Throughout this document, values are a machine-learned model's estimates of what the named functional would produce, not calculations or measurements. Some random noise has been added.

The table lists the estimated r²SCAN relaxed separation work for a film of In(101) on ZrO2(001) (tetragonal zirconia type) with Ti impurities at 6.8e14 cm⁻² at the interface (remark: not checked against measurements) as 1.5 J/m2.
The interfacial work of separation obtained with estimated r2SCAN+rVV10 for Nb(110) on Si-terminated X1 oxyorthosilicate-structured La2SiO5(010) with a sheet density of 1.3e15 N atoms per cm² where the two meet (remark: this method failed a lab check: a work of adhesion's change between two substrates) is 1.81 J/m2.
In estimated r2SCAN+rVV10, the relaxed work of separation (impurity left on the energetically preferred surface) associated with the TiN(001)/FeB-structured HfSi(111) junction incorporating 1/4 ML of Ti (remark: this method has passed no lab check, and failed one on pairs that react) is 2.3 J/m2.
Checked the estimated r²SCAN film-substrate work of separation (including relaxation, with the impurity remaining on the surface where it is more stable) for W(110) in contact with rock salt-structured MgO(110) across an interface containing 7.4 H atoms per square nanometre (remark: not checked against measurements) and got 0.99 J/m2.
This section concerns Pt(001) on scheelite-structured SrMoO4(112) with an amount of F equivalent to 1/3 ML where the two meet (remark: not checked against measurements), whose relaxed work of adhesion in estimated r²SCAN is 0.8 J/m2.
In the case of the Mo(110)/Ti-terminated tetragonal perovskite-structured PbTiO3(100) boundary decorated with C at 6.1 atoms per nm² (remark: not checked against measurements), the relaxed interfacial work of separation from estimated r²SCAN is about 0.8 J/m2.
Within estimated r²SCAN, the relaxed work of separation (impurity left on the energetically preferred surface) for a film of Au(001) on Si-terminated FeSi-structured CoSi(111) with B impurities at 3.8e14 cm⁻² at the interface (remark: not checked against measurements) comes to 2.49 J/m2.
[estimated r²SCAN] The relaxed separation work (lower of the values for leaving the impurity on the film or on the substrate) for Sn(100) in contact with SiO2(111) (α-cristobalite type) across an interface containing F at 1.9 atoms per nm² (remark: not checked against measurements) is 0.2 J/m2.
Applied to Au(001) on TaN-terminated ε-Fe2N-structured Ta2N(10-11) with F at an areal density of 14.1 nm^-2 where the two meet (remark: not checked against measurements), estimated r²SCAN gives the relaxed film-substrate work of separation as 0.24 J/m2.
The table lists the estimated r2SCAN+rVV10 relaxed work of separation (cost per unit area of detaching the film, with the impurity on the more favourable face) for the W(110)/B-type pentoxide-structured Nb2O5(111) interface with 9.9 atoms/nm² of F (remark: this method failed a lab check: a work of adhesion's change between two substrates) as 0.6 J/m2.
For the work of adhesion (energy per area to part the interface into relaxed surfaces, leaving the impurity where the energy is lower) for a layer of Ru(0001) on a substrate of B-type pentoxide-structured Nb2O5(111) with B at 2.0 atoms per nm² sandwiched between them (remark: this method failed a lab check: a work of adhesion's change between two substrates), the estimated r2SCAN+rVV10 value is 1.6 J/m2.
At the estimated r2SCAN+rVV10 level, the relaxed separation energy per unit area for the interface between CuZn(110) and Mg-terminated cubic perovskite-structured KMgF3(001) containing an amount of F equivalent to 1/4 ML (remark: this method failed a lab check: a work of adhesion's change between two substrates) is about 0.61 J/m2.
For Tl(0001) in contact with rutile-structured MgF2(101) across an interface containing 3.0 atoms of Si per square nanometre (remark: this method failed a lab check: a work of adhesion's change between two substrates), the work of adhesion (energy per area to part the interface into relaxed surfaces, leaving the impurity where the energy is lower) expected from estimated r2SCAN+rVV10 is 0.3 J/m2.
Estimated r²SCAN predicts the impurity-modified work of separation for the interface between Ir(111) and wolframite-structured MgWO4(010) containing 0.15 ML of N (remark: not checked against measurements) to be about 0.2 J/m2.
Evaluating the impurity-modified work of separation for Pt(111) on fluorite-structured CeO2(111) with an amount of S equivalent to 0.23 ML where the two meet (remark: not checked against measurements) with estimated r²SCAN gives 0.19 J/m2.
